Please note that all values here are machine-learned estimates of the indicated method's results, not actual calculations or measurements. Some random noise has been added.

ML-r2SCAN predicts the interfacial dopant segregation energy for the copper interstitial in the interfacial region of amorphous La0.8Si0.2O1.6/Si (001) (remark: an idealized interface; a learned potential made the glass) to be about -0.1 eV.
Property: bulk-to-interface transfer energy (dopant energy at the best interface site minus that in the semiconductor); system: an interface between TiB2 (AlB2 type) and Ge (001) containing interstitial copper (remark: an idealized interface); ML-r2SCAN value: about -2.29 eV.
Note that the ML-r2SCAN segregation energy (best interface site versus semiconductor bulk, negative values favour pile-up) for one hydrogen atom in an interstitial position at the buried interface of La-covered SiGe (110) (remark: an idealized interface) is -1.57 eV.
At the ML-r2SCAN level, the interfacial dopant segregation energy for substitutional bismuth on the Si site where Sr5Si3 meets SiGe (001) (remark: an idealized interface) is -2.21 eV.
With ML-r2SCAN, the interfacial dopant segregation energy for a substitutional zinc atom at the plane of contact between Sr5Ge3 (relaxed from COD 8101451) and Si (110) (remark: an idealized interface) is -2.3 eV.
The ML-r2SCAN prediction for the segregation energy (minimum dopant energy over interface sites minus its energy within the semiconductor) of nitrogen at an interstitial site at the plane of contact between TiN and Ge (110) (remark: an idealized interface) is about -3.55 eV.
For reference, the ML-r2SCAN segregation energy (negative when the best interface site is more stable than a site inside the semiconductor) for the F_i defect at the plane of contact between amorphous Hf0.9Si0.1O1.45N0.36 and SiGe (001) (remark: an idealized interface; a learned potential made the glass) is -2.0 eV.
For a substitutional tellurium atom where amorphous Y0.8Sr0.2O1.4 meets Si (001) (remark: an idealized interface; a learned potential made the glass), we find the ML-r2SCAN dopant segregation energy (positive if the dopant prefers the semiconductor interior to every interface site) to be -0.6 eV.
For a system consisting of boron occupying one Si site placed at the HfNi2Si2 (relaxed from COD 1539240)-on-Si (001) interface (remark: an idealized interface), the ML-r2SCAN interface segregation energy is -0.8 eV.
Here the segregation energy per dopant atom for an interface between ScGe and Si (110) containing the vanadium interstitial (remark: an idealized interface) is given by ML-r2SCAN as -2.77 eV.
